Estimates, from a fitted model

# ML-estimated band gap [eV]; ML-estimated heat conductivity [W/(m K)]; ML-estimated melting temperature [K]; ML-estimated compression modulus [GPa]
Rb$_{0.25}$Cs$_{0.75}$K$_2$Sb = 1.11, 0.53, 907, 14.8
Cl1 O4 Y1 Yb2 (P4/mmm) = 3.46, 3.64, 2186, 92
MnNiGeSe4 (Ama2) = 1.05, 1.54, 1041, 47.3
Ag1 B1 Se1 Te1 = 2.28, 1.16, 906, 60
Zn$_{0.99}$Se$_{0.01}$O = 3.24, 26.9, 2112, 141
As3 H30 N7 O12 = 5.46, 1.52, 434, 18.9
Cd0.93Ni0.07S = 2.34, 3.78, 1432, 61
(NH4)2CdCl4 = 4.99, 1.04, 536, 18.6
Nb2 Rb3 Se11 Si1 = 1.55, 0.67, 970, 18.3
Bi1 Ce3 Sb1 Se12 Tb3 = 0.83, 0.59, 1605, 61
Sc(CuS)3 = 1.14, 1.46, 1389, 84
Ag1 Dy1 Rb1 Tb1 Te4 = 1.22, 0.77, 1416, 34.9
AgSmSn$_{0.02}$Ge$_{0.98}$Se$_4$ = 1.69, 0.61, 1137, 43.7
In9 Na4 Se9 = 1.32, 0.93, 985, 32.3
Bi1 Br3 H2 S4 Sb2 = 1.90, 0.64, 601, 19.6
Cs1 Hg1 Tb1 Te3 = 1.69, 0.51, 1206, 21.3
Ca$_{0.4}$Ba$_{0.6}$Fe$_2$As$_2$ (I4/mmm) = 0.26, 2.21, 1563, 68
Fe1 S6 V3 = 0.51, 2.69, 1438, 82
Al3 K4 S14 = 3.00, 1.32, 785, 17.4
Ge2Ru = 0.36, 6.1, 1514, 169
Cd2 Cs3 I7 = 3.44, 0.327, 675, 10.9
Cl4 Hg3 Mg1 Te2 = 2.65, 0.433, 733, 24.5
B2 Ge1 O6 Sr1 = 5.86, 5.6, 1574, 121
Nd$_4$Ga$_{0.1}$SbIn$_{0.9}$S$_9$ = 2.07, 0.70, 1481, 59